Source of all values: a machine-learned model estimating the named method's output, not calculations or measurements. Some random noise has been added.

At the ML-HSE06 level, the pair binding energy (energy cost of separating the pair) for neutral defects for a substitutional cadmium dopant adjacent to a substitutional vanadium dopant in diamond-cubic Ge (#227) is about 0.52 eV.
Q: What is the ML-HSE06 Eb for neutral defects (positive means attraction) for a defect pair of a Ru-for-Ge substitution and a Zr-for-Ge substitution (Ru_Ge–Zr_Ge) in zincblende SiGe (F-43m, no. 216, ordered alloy)? A: 0.7 eV.
The ML-HSE06 value of the pairing energy (neutral pair from neutral constituents, positive means attraction) for a F–Ag defect pair (FSi–AgSi) in Si is about 2.64 eV.
Modelling a manganese interstitial adjacent to bismuth on a lattice site (Mn_i–Bi_Ge) in α-Ge with ML-HSE06, one finds that the complex binding energy (energy cost of separating the pair) for neutral pair from neutral constituents is about -0.1 eV.
The complex binding energy (energy released on pairing) for neutral pair from neutral constituents that ML-HSE06 assigns to the complex formed by a Ti interstitial and a substitutional Sr impurity in α-germanium is about 2.02 eV.
In this work, the binding energy (isolated defects minus complex) for neutral pair from neutral constituents for a strontium–tantalum defect pair (Sr_{Ge}–Ta_{i}) in α-Ge at the ML-HSE06 level is about 2.2 eV.
Next is Be on Ge's site next to La on Ge's site in diamond-cubic Ge (Fd-3m), where ML-HSE06 puts the complex binding energy (positive = bound) for neutral pair from neutral constituents at 1.3 eV.
For reference, the ML-HSE06 binding energy of the complex (positive means attraction) for neutral defects for O on Ge's site next to Sb on Si's site in zinc-blende SiGe (F-43m, an ordered alloy) is 1.5 eV.
Turning to a Cl–Zn defect pair (Cl_Si–Zn_i) in diamond cubic Si, the ML-HSE06 E_b for neutral defects (positive if bound) amounts to 2.60 eV.
Evaluating the binding energy of the added interstitial for a vacancy with three Te on neighbouring lattice sites in diamond cubic Si (Fd-3m) after capturing one Li atom in an interstitial position (remark: all defects neutral) with ML-HSE06 gives about 1.04 eV.
The ML-HSE06 functional places the binding energy of the complex (positive = bound) for neutral defects for an Ag interstitial defect adjacent to a Ni interstitial defect in diamond cubic Si at 0.6 eV.
Next is Br on Si's site next to Na on Si's site in diamond cubic Si (Fd-3m), where ML-HSE06 puts the binding energy E_b (neutral pair from neutral constituents, > 0 is attractive) at 3.49 eV.
With exchange and correlation described by ML-HSE06, the E_bind (neutral pair from neutral constituents, energy released on pairing) for the Mn interstitial paired with the Nb interstitial in diamond cubic elemental silicon (Fd-3m) is 0.9 eV.
As for Cr at an interstitial site trapped by a monovacancy with three Sn substituted in its first shell in Si (remark: all defects neutral), the binding energy of the added interstitial with ML-HSE06 comes out at about 2.0 eV.
The ML-HSE06 binding energy (neutral pair from neutral constituents, > 0 is attractive) for an interstitial Zr atom adjacent to Pd incorporated on the Si sublattice in zinc-blende Si₀.₅Ge₀.₅ (F4̄3m, ordered alloy) is 2.4 eV.
For a defect pair of a substitutional Ga impurity at the Si site and a substitutional Bi impurity at the Si site in zinc blende Si0.5Ge0.5 (F-43m, chemically ordered alloy), we find the ML-HSE06 binding energy (energy released on pairing) for neutral defects to be 1.00 eV.
